Estimates, from a fitted model

For each compound: ML-estimated C11 [gigapascals]; ML-estimated enthalpy of formation ΔH_f [eV/atom]
RbNi10 = 210 0.02
TiC₀.₂₇₃B₀.₆₃₇ = 445 -0.88
Mo₀.₆Fe₀.₄ (Im-3m) = 343 0.02
Ge₀.₇Co₃.₃ = 263 -0.09
AlBeY = 160 -0.37
ZnSr₀.₂₂Ta₀.₇₈O₃ = 265 -2.64
Nb₀.₇₈Zr₀.₂₂ = 196 -0.06
FeCoSe = 135 -0.23
Au₆CoO₁₀ = 211 -0.28
Ru₃Sn = 346 0.02
B₂HMo₅ = 513 -0.32
Sr₀.₅Ca₀.₅ClF = 99 -3.56
Al₂₃Cu₂₃Ni₅₄ = 223 -0.39
Pb₀.₉₅Ge₀.₀₅ = 51 0.01
Ce0.3Ho0.7 = 54 -0.05
Ag₀.₉₇Au₀.₀₃ = 128 0.00
Ag₀.₇F₀.₃ = 112 -0.69
Co₂In₉Sr = 99 -0.18
BaK₂O₂ (P-3m1) = 79 -1.94
B₂Ni = 377 -0.15
C₁₃N₂ = 424 0.14
GeNb = 303 -0.48
Co₂ScSi₂ = 273 -0.74
CuInNb = 219 -0.07
RbBr₀.₈₅I₀.₁₅ = 30.8 -1.97
MnNbTa = 314 -0.12
Pd₃Zn (Pm-3m) = 196 -0.35
BaF₃Na = 101 -3.71
CrFeGe = 204 -0.13
LaOs₄Sn₁₂ = 182 -0.17
Ti2Pr2O7 = 300 -3.62
Tl3PS3 = 31.5 -0.39